Compound & Space group & System & Functional & Remark & Result \\
\hline
P-3m1 CaMg2N2(0001) on Fm-3m CrN(100) & - & - & ML-r²SCAN+rVV10 with HSE06 band edges & - & valence band step from CrN to CaMg2N2 -0.61 eV \\
Mg3WO6 & R-3 & Nb on W's site, in the growth that favours it most & ML-r²SCAN with HSE06 band edges & further charges may be stable & formation energy with the Fermi level at midgap 0.86 eV \\